Learned estimates of DFT results.

1. zirconium rhodium antimonide Zr2RhSb2 (Pn-3m): ML-DFT-r2SCAN G 33.1 GPa
2. junction between β-(InxGa1−x)2O3 (x = 0.125) and β-(AlxGa1−x)2O3 (x = 0.75), (010) orientation, at the in-plane lattice constant of β-Ga2O3: an ML model of a dielectric-dependent hybrid + spin-orbit coupling (remark: this method failed a lab check) valence-band edge of β-In0.25Ga1.75O3 above that of β-Al1.5Ga0.5O3 0.09 eV
3. Co-Zr-In compound Co2ZrIn (Fm-3m): ML-DFT-r2SCAN (remark: without LO-TO splitting) highest Γ-point phonon frequency 228 1/cm
4. D019 Ti3Al(10-10)/NaCl-type NaI(100) contact: ML-r2SCAN+rVV10 with HSE06 band edges (remark: this method failed a lab check) Ec − EF at the interface 0.84 eV
5. Sb (R-3m), dilute Ag impurity: ML-r2SCAN+rVV10 enthalpy of dissolution of the solute from its elemental form 0.87 eV
6. TiN(100) contact to single-layer PtSe2: ML-r2SCAN+rVV10 with HSE06 band edges (remark: this method failed a lab check) Ec − EF at the interface 0.49 eV
7. Zn(0001) contact to single-layer PbI2: ML-r2SCAN+rVV10 unrelaxed work of separation W_sep 0.26 J m-2
8. BaCs2Ge6Te2 (R-3m), (02-21) facet: ML-DFT-r2SCAN specific surface energy 0.38 J m-2
9. strontium calcium iron fluoride SrCaFeF7 (Pnma): ML-r2SCAN+U and HSE06 high-frequency dielectric constant 2.25
10. F-43m BeTe(100) on I41/a BaWO4(001): ML-r2SCAN+rVV10 (remark: this method failed a lab check) work of separation 1.19 J m-2
11. Pt3Ba deposited on a-ZrO2: ML-DFT-r2SCAN (remark: a learned potential made the glass; this method failed a lab check) effective workfunction Φ_eff 3.87 eV
12. Y dissolved in Co at 550 K: ML-DFT-r2SCAN ΔG_seg (bulk → GB) -1.52 eV
13. Si–P–Al–Ta–O glass (16.86 at.% Si, 7.93 at.% P, 7.27 at.% Al, 0.99 at.% Ta and 66.94 at.% O): ML-r2SCAN with HSE06's shift (remark: a learned potential made the glass; this method failed a lab check) predicted optical gap E_opt from Tauc extrapolation 6.49 eV
14. PbZn2SiN4 (P1), (101) facet: ML-DFT-r2SCAN specific surface energy 1.49 J m-2
15. Sr-Mg-Pt compound SrMg4Pt2 (P4_2/mnm): ML-DFT-r2SCAN ħω_p 4.75 eV
16. Pd-Rh-Ag compound PdRh6Ag5 (P-1): ML-DFT-r2SCAN predicted energy band gap 0.00 eV